{"compound": "W₃Sc₇O₁₃S", "space_group": "I-4c2", "method": "ML-r2SCAN shifted to the HSE06 gap", "absorption coefficient at 589 nm from direct transitions [per μm]": 1.2}